According to ML-r2SCAN+rVV10, a stack of two Sb₂AsS₂ monolayers (remark: this method failed a lab check) has a work of separation of 0.388 J/m².
At the ML-r2SCAN+rVV10 level, a stack of two Ta₂AgF₁₂ monolayers (remark: this method failed a lab check) shows a work of separation of 0.259 J/m².
At the ML-r2SCAN+rVV10 level, a stack of two FeZnTe₄ monolayers (remark: this method failed a lab check) shows a work of separation of 0.378 J/m².
At the ML-r2SCAN+rVV10 level, a stack of two Mg₂Tl₂Se₅ monolayers (remark: this method failed a lab check) shows a work of separation of 0.284 J/m².
According to ML-r2SCAN+rVV10, a stack of two PdAsTe monolayers (remark: this method failed a lab check) has a work of separation of 0.534 J/m².
At the ML-r2SCAN+rVV10 level, bilayer TaOTe2 (remark: this method failed a lab check) shows a work of separation of 0.346 J/m².
At the ML-r2SCAN+rVV10 level, a stack of two PdS₂ monolayers (remark: this method failed a lab check) shows a work of separation of 0.400 J/m².
At the ML-r2SCAN+rVV10 level, a stack of two Pt₂HgTe₂ monolayers (remark: this method failed a lab check) shows a work of separation of 0.581 J/m².
At the ML-r2SCAN+rVV10 level, a stack of two Sc₂Te₂S monolayers (remark: this method failed a lab check) shows a work of separation of 0.291 J/m².
According to ML-r2SCAN+rVV10, a stack of two TaCoSe₃ monolayers (remark: this method failed a lab check) has a work of separation of 0.323 J/m².
According to ML-r2SCAN+rVV10, a stack of two HfNbS₄ monolayers (remark: this method failed a lab check) has a work of separation of 0.325 J/m².
According to ML-r2SCAN+rVV10, a stack of two ThTe₂ monolayers (remark: this method failed a lab check) has a work of separation of 0.255 J/m².
According to ML-r2SCAN+rVV10, a stack of two Nb₂RbTe₄ monolayers (remark: this method failed a lab check) has a work of separation of 0.378 J/m².
According to ML-r2SCAN+rVV10, a stack of two AlGeTe monolayers (remark: this method failed a lab check) has a work of separation of 0.241 J/m².
At the ML-r2SCAN+rVV10 level, a stack of two CoTe monolayers (remark: this method failed a lab check) shows a work of separation of 0.368 J/m².
According to ML-r2SCAN+rVV10, bilayer WSe2 (group 160) (remark: this method failed a lab check) has a work of separation of 0.350 J/m².
At the ML-r2SCAN+rVV10 level, bilayer CdBr2 (remark: this method failed a lab check) shows a work of separation of 0.185 J/m².
According to ML-r2SCAN+rVV10, a stack of two CoCl₂ monolayers (remark: this method failed a lab check) has a work of separation of 0.207 J/m².
At the ML-r2SCAN+rVV10 level, bilayer AlSe (space group 194) (remark: this method failed a lab check) shows a work of separation of 0.224 J/m².
At the ML-r2SCAN+rVV10 level, a stack of two NiAsS monolayers (remark: this method failed a lab check) shows a work of separation of 0.495 J/m².
According to ML-r2SCAN+rVV10, bilayer CuGaP2Se6 (remark: this method failed a lab check) has a work of separation of 0.279 J/m².
According to ML-r2SCAN+rVV10, a stack of two NbFeTe₄ monolayers (remark: this method failed a lab check) has a work of separation of 0.365 J/m².
According to ML-r2SCAN+rVV10, bilayer Tb2Te3 (remark: this method failed a lab check) has a work of separation of 0.270 J/m².
At the ML-r2SCAN+rVV10 level, a stack of two HgS₂Cl monolayers (remark: this method failed a lab check) shows a work of separation of 0.353 J/m².
At the ML-r2SCAN+rVV10 level, a stack of two V₂TiSe₄ monolayers (remark: this method failed a lab check) shows a work of separation of 0.348 J/m².
At the ML-r2SCAN+rVV10 level, a stack of two GeTe₂ monolayers (remark: this method failed a lab check) shows a work of separation of 0.334 J/m².
According to ML-r2SCAN+rVV10, a stack of two CrAsS₄ monolayers (remark: this method failed a lab check) has a work of separation of 0.263 J/m².
At the ML-r2SCAN+rVV10 level, a stack of two WO₂ monolayers (remark: this method failed a lab check) shows a work of separation of 0.432 J/m².
According to ML-r2SCAN+rVV10, a stack of two TaRhSe₄ monolayers (remark: this method failed a lab check) has a work of separation of 0.341 J/m².
At the ML-r2SCAN+rVV10 level, a stack of two TaNiTe₃ monolayers (remark: this method failed a lab check) shows a work of separation of 0.351 J/m².
At the ML-r2SCAN+rVV10 level, a stack of two LiTi₂O₄(OH) monolayers (remark: this method failed a lab check) shows a work of separation of 0.483 J/m².
At the ML-r2SCAN+rVV10 level, a stack of two NaSnTe monolayers (remark: this method failed a lab check) shows a work of separation of 0.293 J/m².